Estimated by a model fitted to DFT

formula	functional	remark	work of separation [J/m²]
Im-3m Na(100) on P6/mmm YCu5(0001)	ML-predicted r2SCAN+rVV10	-	1.4
Ag(001) on PdSi(111) (MnP structure)	ML-predicted r2SCAN+rVV10	this method has passed no lab check, and failed one on pairs that react	2.1
Pt(111)–B-terminated MgB2(10−14) interface	ML-predicted r2SCAN+rVV10	this method has passed no lab check, and failed one on pairs that react	3.9
KNbO3(010) [Amm2]/Ba2ZrO4(001) [I4/mmm] interface	ML-predicted r2SCAN+rVV10	-	0.6